Predictions of a model fitted to DFT for materials that may not exist (not calculations).

ML-r2SCAN with HSE06 band edges run on ScIr2–GaAs(110) interface (remark: this method failed a lab check) finished: electron barrier = 0.44 eV
ML-r2SCAN with HSE06 band edges run on TiSi on N-terminated diamond(111) (remark: this method failed a lab check) finished: electron barrier = 1.70 eV
ML-r2SCAN with HSE06 band edges run on Nb5Si3–InGaP2(001) interface (remark: this method failed a lab check) finished: electron barrier = 0.78 eV
ML-r2SCAN with HSE06 band edges run on Pd2Ge–ZnO(0001) interface (remark: this method failed a lab check) finished: electron barrier = 0.16 eV